| Compound | Functional | Remark | Valence band discontinuity ΔEv (positive if higher in the film) [eV] |
|---|---|---|---|
| CsCl(110)/AlP(110) junction | ML-r²SCAN+rVV10 with HSE06 band edges | - | -2.54 |
| InN(0001)A/rhombohedral Al2O3(0001) junction | ML-r²SCAN+rVV10 with HSE06 band edges | - | 2.00 |
| cubic HfO2(110)/Ag2SiO3(011) junction | ML-r²SCAN+rVV10 with HSE06 band edges | - | -0.58 |
| P42/mnm RuIn3(101) on Fm-3m K2SnCl6(110) | ML-r²SCAN+rVV10 with HSE06 band edges | - | 3.29 |
| Gd2O3(110)/PrAlO3(0001) junction | ML-r²SCAN+rVV10 with HSE06 band edges | 4f levels left out | 0.53 |
| BaHBr(101)/SrNb2O6(010) junction | ML-r²SCAN+rVV10 with HSE06 band edges | - | 1.67 |
| Ta2O5(100)/PtS(110) junction | ML-r²SCAN+rVV10 with HSE06 band edges | - | -3.04 |
| Cmcm Al2TiO5(010) on P-4m2 InGaAs2(001) [zincblende (100)] | ML-r²SCAN+rVV10 with HSE06 band edges | - | -4.10 |
| LaOF(101)/Al2TiO5(010) junction | ML-r²SCAN+rVV10 with HSE06 band edges | - | 0.68 |
| P213 FeSi(100) on Fm-3m Li2S(110) | ML-r²SCAN+rVV10 with HSE06 band edges | - | 1.70 |
| AlAs(111)A/Y6WO12(10-11) junction | ML-r²SCAN+rVV10 with HSE06 band edges | - | 3.14 |
| MgS(100)/WS2(0001) junction | ML-r²SCAN+rVV10 with HSE06 band edges | - | -0.51 |
| PbS(100)/ZnSiN2(100) junction | ML-r²SCAN+rVV10 with HSE06 band edges | - | 1.77 |
| R-3c AlF3(0001) on R-3m RbSmSe2(0001) | ML-r²SCAN+rVV10 with HSE06 band edges | 4f levels left out | -7.25 |
| cubic GeTe(100)/ThO2(111) junction | ML-r²SCAN+rVV10 with HSE06 band edges | - | 3.39 |
| NdOCl(001)/BeS(111)A junction, coincidence cell 2 | ML-r²SCAN+rVV10 with HSE06 band edges | 4f levels left out | -1.91 |
| Pna21 ZnGeN2(100) on I4122 CdAs2(100), fit 2 | ML-r²SCAN+rVV10 with HSE06 band edges | - | -1.27 |
| KBr(100)/RuSb2(010) junction | ML-r²SCAN+rVV10 with HSE06 band edges | - | -1.95 |
| Cu2ZnSiS4(110)/CdAs2(110) junction | ML-r²SCAN+rVV10 with HSE06 band edges | - | -0.60 |
| Pmc21 AlInN2(100) [wurtzite (11-20)] on Pnma Ca3AsN(100) | ML-r²SCAN+rVV10 with HSE06 band edges | - | -1.44 |
| ZnCN2(110)/Sr2BiSbO6(10-14) [R-3] junction | ML-r²SCAN+rVV10 with HSE06 band edges | - | -0.71 |
| FeSe2(001)/Ag2BaSnSe4(010) junction | ML-r²SCAN+rVV10 with HSE06 band edges | - | -0.64 |
| cubic C(111)/CaO(100) junction | ML-r²SCAN+rVV10 with HSE06 band edges | - | 0.91 |
| SiC2N4(100)/hexagonal MoS2(0001) junction, coincidence cell 2 | ML-r²SCAN+rVV10 with HSE06 band edges | - | -1.82 |
| P63mc ZnO(11-20) on Pnna BiNbO4(100) | ML-r²SCAN+rVV10 with HSE06 band edges | - | 0.46 |
| R-3m LiRhO2(10-14) on Pm-3m BaZrO3(110) | ML-r²SCAN+rVV10 with HSE06 band edges | - | 1.74 |
| P21/m V2O5(001) on I-4 ZnGa2S4(100) | ML-r²SCAN+rVV10 with HSE06 band edges | - | -1.46 |
| Fd-3m MgRh2O4(100) on F-43m InP(100) | ML-r²SCAN+rVV10 with HSE06 band edges | - | -0.58 |
| Cmcm BaZnOS(010) on Pnma SrZrO3(101) | ML-r²SCAN+rVV10 with HSE06 band edges | - | 0.92 |
| InSe(0001) [P-6m2]/ZnAs(001) junction | ML-r²SCAN+rVV10 with HSE06 band edges | - | -0.88 |
| KBr(100)/AgScO2(01-12) junction | ML-r²SCAN+rVV10 with HSE06 band edges | - | -1.25 |
| R-3m RbPrSe2(0001) on I4/mmm K2HgO2(001) | ML-r²SCAN+rVV10 with HSE06 band edges | 4f levels left out | 1.30 |